A fitted model's guesses for real and hypothetical materials

When the (102) surface of SrCa5 [P21212] is calculated with ML-r²SCAN, the surface energy is 0.5 J/m2.